Surrogate-model predictions (not simulated directly)

Ta5NiPd6 [R-3m]; ML-r²SCAN; ρλ along the worst axis 15.0 ×10⁻¹⁶ Ω m²
rhombohedral La₂₀CoGe₆Au₃ [R-3m]; ML-r²SCAN; rms electron group velocity at EF 1.93 ×10⁵ m/s